Approximate values from a learned model.

## CsLiPtCl₆ (P312)
ML-r2SCAN+rVV10 results
remark: without LO-TO splitting
highest zone-center phonon frequency: 366 cm-1

## CaScCF (P1̄)
ML-r²SCAN results
remark: without LO-TO splitting
highest zone-center phonon frequency: 584 cm-1

## Sr3Ca3Fe4I4O8 (P-1)
ML-r2SCAN+U results
remark: without LO-TO splitting
highest zone-center phonon frequency: 623 cm-1

## CsSi (C2/c)
ML-r²SCAN results
remark: without LO-TO splitting
highest zone-center phonon frequency: 503 cm-1

## Sc₈Te₉S₃ (Pm)
ML-r2SCANh results
remark: without LO-TO splitting
highest zone-center phonon frequency: 337 cm-1

## Ru₈Te₁₃S₃ (R3)
ML-r2SCAN+rVV10 results
remark: without LO-TO splitting
highest zone-center phonon frequency: 329 cm-1

## MgZnO₂ (R3̄m)
ML-HSE06 results
remark: without LO-TO splitting
highest zone-center phonon frequency: 567 cm-1

## Mg₄SrSi₁₀O₂₅ (Cmc2₁)
ML-r²SCAN results
remark: without LO-TO splitting
highest zone-center phonon frequency: 1237 cm-1

## Ag₂SnSe₂S (Cmc2₁)
ML-r2SCAN+rVV10 results
remark: without LO-TO splitting
highest zone-center phonon frequency: 321 cm-1

## Fe₂RhCl₈ (Cm)
ML-r2SCAN+U+rVV10 results
remark: without LO-TO splitting
highest zone-center phonon frequency: 395 cm-1

## ScBiTe₃ (Cmc2₁)
ML-r2SCAN+rVV10 results
remark: without LO-TO splitting
highest zone-center phonon frequency: 227 cm-1

## Ca3Ga3TaSn2O14 (P321)
ML-HSE06 results
remark: without LO-TO splitting
highest zone-center phonon frequency: 811 cm-1

## Sn₇MoO₁₆ (C2)
ML-GGA-PBEsol results
remark: without LO-TO splitting
highest zone-center phonon frequency: 751 cm-1

## YPuBr6 (C2)
ML-r2SCAN+rVV10 results
remark: without LO-TO splitting
highest zone-center phonon frequency: 206 cm-1

## Li2GeS3 (Cc)
ML-r²SCAN results
remark: without LO-TO splitting
highest zone-center phonon frequency: 449 cm-1

## AgZn₃InS₅ (P1)
ML-r²SCAN results
remark: without LO-TO splitting
highest zone-center phonon frequency: 345 cm-1